# Machine-learning estimates

Compound	Method	Remark	Result
germanium-arsenic-tellurium glass (30 at.% Ge, 3 at.% As and 67 at.% Te)	ML-r²SCAN	a learned potential made the glass	dielectric constant κ (static) 27.4
anti-anatase-structured Mo2N(101)–W(110) interface	ML-r2SCAN+rVV10	this method failed a lab check	work of interfacial separation per unit area 4.76 J m⁻²